a-La46Co42B12
functional: ML-r²SCAN
remark: a learned potential made the glass; the modulus is about 15% above a fully relaxed glass's
Young's modulus: 39.5 GPa

YPt2In (P63/mmc)
functional: ML-r2SCAN+rVV10
estimated band gap: 0.00 eV

amorphous Y62Sb38 oxynitride with 8% N
functional: ML-r²SCAN
remark: a learned potential made the glass
formation energy: -2.75 eV/atom

AuSiAl2 (C2/m)
functional: ML-r²SCAN
shear modulus: 35.7 GPa

C14H12O4S (#15), nitrogen substituting for carbon
functional: ML-r2SCAN with HSE06 band edges
remark: further charges may be stable
transition level above valence band (+1/0): 1.04 eV

Ti16W16C21N3 (P63mc), neutral W vacancy, W-rich
functional: ML-r²SCAN
defect formation energy: 1.70 eV

Sr3Y2Cu2PtO10 (C2/m), neutral O vacancy, O-rich
functional: ML-r²SCAN
defect formation energy: 2.77 eV

FrTh2I5 (#20)
functional: ML-r2SCAN+rVV10
shear modulus: 9.3 GPa

CuPtSe (#29), (0 1 0)-oriented surface
functional: an ML model of the study of adsorption in HSE06 (starting from r2SCAN's structures)
adsorption energy of CH3 by HSE06: 0.88 eV

Si (111)/Pd5B2 interface, with segregated Se
functional: ML-r2SCAN with HSE06 band edges
remark: this method failed a lab check
electron barrier: 0.41 eV

Y2Ni3Zn (#166)
functional: ML-r²SCAN
plasma frequency: 4.11 eV

Ti2AlC (0001)/Ba3P4 (100)
functional: ML-r2SCAN+rVV10 with HSE06 band edges
remark: this method failed a lab check
electron barrier: 0.46 eV

amorphous Ir78Al12Ba10
functional: ML-r²SCAN
remark: a learned potential made the glass
formation energy: -0.12 eV/atom

C13H13BrO3 (Cc)
functional: ML-r2SCAN+rVV10
hole mass: 10.7 m_e

Na6Nb2Ca7 (#15)
functional: ML-GW (G0W0 from r2SCAN)
estimated band gap: 0.63 eV

Pd2Al3 (R-3c)
functional: ML-r²SCAN
bulk modulus: 136 GPa

Sr3CuSi3Ag2Te3S6 (#5)
functional: ML-GW (G0W0 from r2SCAN)
estimated band gap: 1.69 eV

Au2CdTiSe4 (Pmn21)
functional: ML-HSEsol
electronic permittivity: 8.1

HfAlSe (#63)
functional: ML-r2SCAN+rVV10
estimated band gap: 0.00 eV

non-crystalline 69.3ZrO2·16.3La2O3·11.8B2O3·2.6Al2O3
functional: ML-r2SCAN+rVV10
remark: a learned potential made the glass
formation energy: -3.52 eV/atom

monolayer PdS2 on Sn(101)
functional: ML-r2SCAN+rVV10
unrelaxed work of separation: 0.43 J/m²

amorphous Hf0.8Zr0.2O2 on monolayer WSe2
functional: ML-r2SCAN with hybrid band edges
remark: a learned potential made the glass; this method failed a lab check
electron barrier: 1.42 eV

Sr3InAs3 (#64)
functional: ML-r2SCAN+rVV10
mean electron mass: 0.37 m_e

Sr3GeIrSe3O14 (#2)
functional: ML-r²SCAN
static permittivity: 9.5

KCuO2 (110) with a Mg2Sn (110) overlayer
functional: ML-r2SCAN+rVV10 with HSE06 band edges
valence offset (film less substrate): 2.82 eV

non-crystalline 52.7Ta2O5·47.3WO3
functional: ML-r2SCAN+rVV10
remark: a learned potential made the glass
Young's modulus: 66 GPa

Si (001)/Ag3In interface, with segregated Ga
functional: ML-r2SCAN with HSE06 band edges
remark: this method failed a lab check
electron barrier: 0.64 eV

C12H10Br2O6 (#13)
functional: ML-HSE
estimated band gap: 3.79 eV

TaC (100)–monolayer MoSSe (S side down) interface
functional: ML-r2SCAN+rVV10
unrelaxed work of separation: 0.82 J/m²

crystalline Pt3Tc on amorphous HfO2
functional: ML-r²SCAN
remark: a learned potential made the glass
unrelaxed work of separation: 1.82 J/m²

Cs2BaThS4 (#10)
functional: ML-r2SCAN+rVV10
shear modulus: 19.6 GPa

Zn2B2O5 (P-1)
functional: ML-r2SCANh
energy of formation: -2.20 eV/atom